Estimates from a network trained on simulations (not first-principles results):

According to ML-DFT (r2SCAN), ScSiAu4 (space group P4/mmm) has a ΔE_f of -0.42 eV per atom.
According to ML-r2SCAN+U, FeAlIrO6 (space group P-31c) (remark: without LO-TO splitting) has a highest phonon wavenumber at q = 0 (without LO–TO splitting) of 744 1/cm.
According to ML-r2SCAN+rVV10, a dilute Ni impurity in P (space group R-3m) has an enthalpy of dissolution of the solute from its elemental form of 0.43 eV.
According to ML-DFT (r2SCAN), NdBO3 (space group Ama2) has a r2SCAN electronic dielectric constant of 3.39.